# Neural-network predictions for possibly hypothetical materials (not simulated directly)

According to ML-r²SCAN+rVV10 and r²SCAN, HfGeS6 (Pm) has an e⁻ polaron binding energy of 20 meV.